Estimates, from a fitted model

# ML-estimated bandgap [eV]; ML-estimated Debye characteristic temperature [K]; ML-estimated atomic volume Ω [Å³]
Nd3CuGeSe7 1.87 235 24.3
calcium bromide chloride 6.88 206 30.0
Zn3As1.13P0.87 0.99 294 19.33
Li2GeSeO6 4.89 524 10.36
Cr14CoHg3Te25 0.18 187 25.8
GeB4S7 2.98 405 17.20
SnTl2Se4 1.12 134 29.3
Sn2ZnNa4Rb2O7 3.27 311 16.37